Approximate values from a learned model for possibly hypothetical materials (not simulated directly):

Calculations on Ca4PdCu2Ag (space group R-3m) with ML-r2SCAN yield a resistivity times mean free path along best axis of 11.8 ×10⁻¹⁶ Ω m².
Calculations on V8FeCo4Rh3Au4 (space group P4/mmm) with ML-r2SCAN yield an interband ε2 (1.5 eV) of 38.2.
Calculations on tetragonal BaRaFe₂Cl₁₀ (space group I4/mmm, tetragonal) with ML-r²SCAN+U yield a net magnetic moment of 0.000 μB per atom.
Calculations on tetragonal Zn₂In₂GaPd₂Pt₉ (space group P4/mmm, tetragonal) with ML-r2SCAN yield an interband ε2 (1.5 eV) of 31.6.